These calculated values have been blurred a little, so none is exact

formula	system	method	result
monoclinic HfO2	magnesium at a hafnium site paired with substitutional niobium on the hafnium sublattice	approximate HSE06	association energy for Mg_Hf(-2) + Nb_Hf(0) → Mg_Hf–Nb_Hf(-2) 0.09 eV
α-Al2O3	complex of F at a site normally held by O and the F_O substitutional defect at nearest-neighbour separation	approximate HSE06	equilibrium binding energy at the valence band's top -0.02 eV